Machine-learning estimates, not calculations

ML-predicted HSE06 run on wurtzite AlN, one S atom in place of a host N atom immediately neighbouring Ta on the Al sublattice finished: fixed-charge binding energy (q = 0) = 1.1 eV
ML-predicted HSE06 run on C in Fd-3m, N on C's site next to interstitial vanadium (V, which isn't a vacancy) finished: association energy (neutral defects, positive = bound) = 3.8 eV
estimated HSE06 run on monoclinic HfO2, interstitial Ni and Ba on the Hf sublattice side by side (remark: shallow levels aren't counted) finished: energy of the -1/-2 transition above the valence band top = 3.72 eV
ML-HSE06 run on rutile SnO2 in P42/mnm, Ni on Sn's site next to Si on Sn's site (remark: shallow levels aren't counted) finished: distance of the +2/+1 level below the conduction band = 2.8 eV
ML-predicted HSE06 run on germanium, interstitial O next to interstitial O finished: binding energy (positive if they attract) (between neutral defects) = 0.6 eV
ML-HSE06 run on 4H-SiC, nearest-neighbor pair of an O_i interstitial and a Sc_Si substitution finished: binding energy (positive if they attract) (Fermi level at the conduction band's bottom) = -0.15 eV
estimated HSE06 run on Cu2O, Sb_i [+1], cuprite finished: migration energy = 0.56 eV
surrogate HSE06 run on alpha-Al2O3 in R-3c, complex of Y substituting for Al and a Na interstitial finished: binding energy (positive if they attract) (Y_Al(0) + Na_i(+1) → Y_Al–Na_i(+1)) = 0.14 eV